Estimates, from a fitted model

Columns: ML-estimated atomic volume [Å^3]; ML-estimated Young's modulus [GPa]; ML-estimated Debye temperature [K]; ML-estimated polycrystalline bulk modulus [GPa]; ML-estimated formation enthalpy [eV/atom]
Ag0.87Li0.13SbO3: 13.1 139 383 133 -1.29
LiSmSe2 (R-3m): 24 63 244 42.1 -1.90
MnH14F5N2Cl4: 11.3 21.8 285 19.2 -1.18
BiAsF₈: 14.9 32.8 212 24.4 -2.26
ErPrO₃: 14.6 185 401 153 -3.84
HfGeS3: 22 52 235 32.7 -1.20
Hf2Ni2TeSe6: 22 66 212 46.7 -0.91
Mo₃Lu₂Ba₆O₁₈: 14.7 162 371 113 -3.01
B₀.₃Al₀.₇N (F4̄3m): 9.1 394 1039 242 -1.43
C₄H₄MgN₆O₂: 11.0 32.4 364 24.5 -0.40
KSr3Gd3Ge6O20: 14.5 107 388 95 -2.74
H7C7ClO: 10.4 11.1 250 10.1 -0.12
Nd₂B₇Os₁₅: 13.1 322 346 310 -0.21
YbAl8.4Cu3.6: 15.8 155 457 105 -0.28
Cu2Mo3S4: 16.2 135 320 109 -0.63
CaCu₃Ti₃.₉Fe₀.₁O₁₂: 10.0 265 634 215 -2.58